# ML estimates for materials that may not exist (not calculations)

Calculations on a single selenium impurity atom in elemental ruthenium (Ru) [P6₃/mmc] with ML-r²SCAN yield a solution energy E_sol (elemental solute reference) of 1.92 eV.
With ML-r²SCAN, we obtain for a single nickel impurity atom in bcc elemental chromium a solution energy E_sol (elemental solute reference) of 0.53 eV.
With ML-r²SCAN, we obtain for a single nickel impurity atom in iridium (Ir) [Fm-3m] a solution energy E_sol (elemental solute reference) of 0.22 eV.
Calculations on a dilute Ta solute in Mo [Im-3m] with ML-r²SCAN yield a solution energy E_sol (elemental solute reference) of -0.67 eV.